Q: What does ML-r2SCAN+rVV10 give for monoclinic Pr3Ti2Tl3S7O6 (C2/c)?
A: The formation energy is -2.16 eV/atom.

Task: estimate the ML-r2SCAN result for cubic Co3AgN (Pm-3m).
Answer: formation energy 0.10 eV/atom

Q: What does ML-r2SCAN give for monoclinic CoNi4Pt3 (C2/m)?
A: The formation energy is -0.07 eV/atom.

Task: estimate the ML-r2SCAN result for orthorhombic ZnSiAsP (I2_12_12_1).
Answer: formation energy -0.33 eV/atom

Q: What does ML-r2SCAN give for orthorhombic Tb2Os2Al (Cmcm)?
A: The formation energy is -0.41 eV/atom.

Q: What does ML-r2SCAN give for hexagonal Hf6Ta2CoAs3 (P-62m)?
A: The formation energy is -0.67 eV/atom.

Q: What does ML-r2SCAN+rVV10 give for trigonal RbTeSn2Bi2 (P3m1)?
A: The formation energy is -0.29 eV/atom.

Q: What does ML-r2SCAN give for Sn3Ta5O15 (Cm)?
A: The formation energy is -2.59 eV/atom.